Machine-learning estimates, not calculations

| compound | method | remark | ideal work of separation [J m-2] |
|---|---|---|---|
| Pm-3m MgAg(110) on P63/mmc YSF(10-10) | ML-estimated r2SCAN+rVV10 | this method failed a lab check: work of separation | 0.5 |
| dimolybdenum nitride (100) (I41/amd) grown on cobalt(0001) (P63/mmc) | ML-estimated r2SCAN+rVV10 | - | 3.8 |
| strontium zirconate (110) (Pm-3m) grown on AlInAs2(112) (P-4m2) [zincblende (110)] | ML-estimated r2SCAN+rVV10 | - | 1.5 |
| chrome carbide (001) (Pnma) grown on HoHg(110) (Pm-3m) | ML-estimated r2SCAN+rVV10 | - | 3.2 |
| Cr(110) on LiF(110) (rock salt structure) | ML-estimated r2SCAN+rVV10 | this method failed a lab check: a work of adhesion's change between two substrates | 0.9 |
| titanium disilicide (010) (Fddd) grown on titanium monoboride (210) (Pnma) | ML-estimated r2SCAN+rVV10 | - | 4 |
| TbZn(110) (Pm-3m) grown on disilicon dinitride oxide (100) (Cmc21) | ML-estimated r2SCAN+rVV10 | this method failed a lab check: work of separation | 3.1 |
| RbTbSe2(10-11) (R-3m) grown on silver gallium selenide (110) (I-42d) | ML-estimated r2SCAN+rVV10 | - | 0.4 |
| Pnma PtSi(100) on Pm-3m NiAl(111) | ML-estimated r2SCAN+rVV10 | - | 3.9 |
| Fm-3m Ir(100) on R3c BiFeO3(11-20) | ML-estimated r2SCAN+rVV10 | this method failed a lab check: work of separation | 2.4 |
| platinum(100) (Fm-3m) grown on NaHoS2(0001) (R-3m) | ML-estimated r2SCAN+rVV10 | this method failed a lab check: work of separation | 0.7 |
| NbRh3(111) (Pm-3m) grown on tantalum diboride (10-12) (P6/mmm) | ML-estimated r2SCAN+rVV10 | - | 4.3 |
| copper(100) (Fm-3m) grown on TiGa3(001) (I4/mmm) | ML-estimated r2SCAN+rVV10 | - | 3 |
| titanium monoselenide (10-10) (P63/mmc) grown on AlInN2(110) (Pmc21) [wurtzite (10-10)] | ML-estimated r2SCAN+rVV10 | this method failed a lab check: work of separation | 1.6 |
| Mo-ended rhombohedral MoB2-type molybdenum diboride (0001) with a gold(001) overlayer | ML-estimated r2SCAN+rVV10 | this method has passed no lab check, and failed one on pairs that react | 3.9 |
| neodymium monoselenide (100) (Fm-3m) grown on tantalum monoboride (001) (Cmcm) | ML-estimated r2SCAN+rVV10 | - | 2.4 |
| MgPd(100) (Pm-3m) grown on sodium chloride (100) (Fm-3m) | ML-estimated r2SCAN+rVV10 | this method failed a lab check: work of separation | 0.6 |
| lanthanum phosphide (100) (Fm-3m) grown on potassium chloride (100) (Fm-3m) | ML-estimated r2SCAN+rVV10 | - | 0.6 |
| TaN-ended tantalum nitride (0001) (ε-TaN type) with a magnesium(0001) overlayer | ML-estimated r2SCAN+rVV10 | this method has passed no lab check, and failed one on pairs that react | 2.8 |
| rock salt-type potassium bromide (001) with an aluminum(111) overlayer | ML-estimated r2SCAN+rVV10 | this method failed a lab check: a work of adhesion's change between two substrates | 0.3 |
| zirconia(110) (Fm-3m) grown on barium magnesium niobate (11-20) (P-3m1) | ML-estimated r2SCAN+rVV10 | - | 1.7 |
| lanthanum bismuthide (100) (Fm-3m) grown on Ti5Si4(001) (P41212) | ML-estimated r2SCAN+rVV10 | - | 1.8 |
| Cu(111) on RuO2(101) (rutile structure) | ML-estimated r2SCAN+rVV10 | this method has passed no lab check, and failed one on pairs that react | 1.9 |
| indium(110) (I4/mmm) grown on RuAl2(001) (Fddd) | ML-estimated r2SCAN+rVV10 | this method failed a lab check: work of separation | 1.9 |